Throughout this document, values are a machine-learned model's estimates of what the named functional would produce, not calculations or measurements. Some random noise has been added.

According to ML-r²SCAN+rVV10, the film-substrate work of separation (including relaxation, with the impurity remaining on the surface where it is more stable) for a film of Au(111) on TiN(001) with 11.2 atoms/nm² of F at the interface (remark: this method has passed no lab check, and failed one on pairs that react) equals about 0.7 J m-2.
Modelling the Ba_Si–Re_Ge center in zinc blende SiGe (F-43m, an ordered alloy) with ML-DFT-HSE06, one finds that the pairing energy for neutral defects (isolated defects minus complex) is 1.9 eV.
The ML-DFT-HSE06 number for the E_b (> 0 is attractive) for neutral pair from neutral constituents of Sr on Ge's site next to interstitial Hf in alpha-quartz GeO2 (P3121) is 8.1 eV.
As for a substitutional N atom located at the Si(001)/a-Ga0.9Al0.1O1.5 boundary (remark: an idealized interface; a learned potential made the glass), the interfacial segregation energy (energy at the preferred interface site, taking the semiconductor interior as zero) with ML-DFT-r2SCAN comes out at -1.54 eV.
Turning to a substitutional C atom sitting between the ZrRh3 (relaxed from COD 1539035) film and the Si(001) surface (remark: an idealized interface), the ML-DFT-r2SCAN segregation energy per dopant atom amounts to -1.1 eV.
Checked the ML-r²SCAN+rVV10 impurity-modified work of separation for Ti(0001) in contact with Ga-ended Ti2GaC(0001) across an interface containing 1.8 N atoms per square nanometre (remark: this method has passed no lab check, and failed one on pairs that react) and got 4.08 J m-2.
Using ML-r²SCAN+rVV10, we find that the work of separation (relaxed, with the impurity staying on whichever surface gives the lower energy) for CaF2(111) covered first with 9.0 atoms/nm² of B and then with Pt(111) (remark: this method failed a lab check: a work of adhesion's change between two substrates) is 0.7 J m-2.
Q: What is the ML-DFT-HSE06 association energy (positive = bound) for neutral defects for the Al(Ge)–Hfᵢ complex in zinc-blende SiGe (F4̄3m, an ordered alloy)? A: 1.9 eV.
For reference, the ML-DFT-HSE06 binding energy (positive if they attract) (between neutral defects) for Ba_La–Oᵢ in rhombohedral lanthanum aluminium oxide (R3̄c) is 0.5 eV.
In ML-r²SCAN+rVV10, the relaxed separation work associated with the Pb(001)/LaB6(111) interface after the addition of 7.4 Cl atoms per square nanometre (remark: this method has passed no lab check, and failed one on pairs that react) is 0.6 J m-2.
Estimated work of separation (relaxed separated slabs minus the joined interface, per unit area, with the impurity on its preferred side) for a layer of Fe(110) on a substrate of NaCl(110) with 3.0e14 N atoms per square centimetre sandwiched between them (remark: not checked against measurements) (ML-DFT-r2SCAN): 0.6 J m-2.
Entry for a single S3BiV defect in diamond-cubic Ge (Fd-3m) (remark: all defects neutral): ML-DFT-HSE06 total binding energy = about 8.5 eV.
ML-DFT-HSE06 puts the complex binding energy (neutral pair from neutral constituents, > 0 is attractive) for Br on Se's site next to interstitial Pt in zinc-blende ZnSe (F-43m) at 0.3 eV.
For the Eb (neutral defects, isolated defects minus complex) of a Mg–Na defect pair (Mg_Ge–Na_Ge) in zinc-blende SiGe (compositionally ordered alloy), ML-DFT-HSE06 yields about 1.6 eV.
[ML-DFT-HSE06] The binding energy E_b (neutral defects, energy released on pairing) for the zirconium–vacancy complex (Zr_In–V_In) in bixbyite In₂O₃ is 2.1 eV.
In the ML-DFT-HSE06 description of the Fe_Si–Agᵢ center in zinc-blende SiGe (alloy with ordered site occupancy), the binding energy of the complex (positive = bound) for neutral pair from neutral constituents is about 1.73 eV.
